Machine-learning estimates, not calculations

Q: What does ML-r²SCAN+rVV10 give for C2/m NbAs2(20-1) on I4/mmm Pt2Si(112)?
A: The work of separation is 2.1 J/m².

Task: estimate the ML-r²SCAN+rVV10 result for tetragonal niobium tetratelluride (100) grown on WC-type molybdenum phosphide (0001).
Answer: work of separation 2.55 J/m²